Estimates, from a fitted model

ML-estimated band gap [electron volts]
Ba2NbRhO6, 1.95
La0.85Ba0.15As, 0.42
KNa2CuBr6, 1.61
LuMg2Bi2, 0.11
GeMnS3, 2.34
Sb6Cu3S10F, 1.34
Sr2O3, 4.17
ZrHg3Te2Br6, 2.30